Neural-network predictions for materials that may not exist (not calculations)

Crystal	Symmetry	Case	Method	Electron work function [eV]
VFe6B12Mo2	R-3m	(10-11) surface	ML-DFT (r2SCAN)	4.72
(021)-oriented Ta2Mn9Co3N16 surface	Cmmm	-	ML-DFT (r2SCAN)	4.53
(130)-oriented ScGeAl surface	Cmcm	-	ML-DFT (r2SCAN)	4.10
(113)-oriented TiTaSi surface	Fmmm	-	ML-DFT (r2SCAN)	4.32
(111)-oriented Mg5Hg2Ga surface	I4/mcm	-	ML-DFT (r2SCAN)	3.83
(010)-oriented Zr4Ga2N surface	Pbam	-	ML-r2SCAN+rVV10	3.68
Pm8Be2InHg2S6	P-4	(101) surface	ML-r2SCAN+rVV10	3.16
(11-20)-oriented CaLaNi2 surface	R3m	-	ML-r2SCAN+rVV10	2.90